Rough figures, taken from calculations and perturbed at random

Gold interstitial migration in zircon-type HfSiO4 (singly positive) was studied in approximate DFT-HSE06, where its [0 0 1] migration barrier equals 0.34 eV.